Surrogate-model predictions

formula & theory & work of separation (WoS) [J m-2] \\
\hline
I4/mcm Mo5Ge3(101) on I4/mmm MoSi2(101) & ML-predicted r²SCAN+rVV10 & 3.2 \\
Nb (110)/SrRuO$_{3}$ (100) & ML-predicted r²SCAN+rVV10 & 3.5 \\